Approximate values from a learned model for known or invented materials (not simulated directly):

## Hg0.3125Zn0.6875S0.3125Se0.6875/GaAs1−xPx (x = 0.125), coherently strained to (110)-oriented Ge
ML-HSE06 + SOC results
remark: this method failed a lab check
valence band offset of Hg0.3125Zn0.6875S0.3125Se0.6875 with respect to GaAs0.875P0.125: -0.62 eV

## a-Si–Ta–O–N (18.7 at.% Si, 17.3 at.% Ta, 30.7 at.% O and 33.3 at.% N)
ML-r2SCAN with HSE06's shift results
remark: a learned potential made the glass; this method failed a lab check
predicted Eg (Tauc): 3.43 eV